Estimated by a model fitted to DFT

- hexagonal Cd(10-10) on top of cubic ZrRu(100): ML-predicted r²SCAN+rVV10 work of separation 3.26 J/m²
- cubic VH2(110) on top of tetragonal Mo2N(101): ML-predicted r²SCAN+rVV10 work of separation 4.01 J/m²
- tetragonal Pt3Ge(101) on top of hexagonal WC(10-10): ML-predicted r²SCAN+rVV10 work of separation 3.49 J/m²
- tetragonal Ag2ZnSnS4(001) on top of orthorhombic Bi2TeO5(100): ML-predicted r²SCAN+rVV10 work of separation 0.42 J/m²
- tungsten carbide-type TaN(10−10)/Pd(111) interface: ML-predicted r²SCAN+rVV10 (remark: this method has passed no lab check, and failed one on pairs that react) work of separation 2.41 J/m²
- Im-3m Nb(110) on I41/amd LuVO4(110): ML-predicted r²SCAN+rVV10 (remark: this method failed a lab check: work of separation) work of separation 1.97 J/m²
- tetragonal TiAl3(101) on top of trigonal AlPO4(10-10): ML-predicted r²SCAN+rVV10 (remark: this method failed a lab check: work of separation) work of separation 1.09 J/m²
- rhombohedral MgTiO3(01-12) on top of rhombohedral NdAlO3(10-14): ML-predicted r²SCAN+rVV10 work of separation 1.63 J/m²
- cubic Ag2MoO4(110) on top of cubic CaF2(110): ML-predicted r²SCAN+rVV10 work of separation 0.6 J/m²
- I4/m Hf5Te4(110) on F-43m BN(110): ML-predicted r²SCAN+rVV10 (remark: this method failed a lab check: work of separation) work of separation 1.03 J/m²
- orthorhombic Rb2PtS2(001) on top of trigonal Ge2Sb2Te5(0001): ML-predicted r²SCAN+rVV10 work of separation 0.34 J/m²
- rhombohedral PtCoO2(0001) on top of tetragonal BaWO4(112): ML-predicted r²SCAN+rVV10 (remark: this method failed a lab check: work of separation) work of separation 1.86 J/m²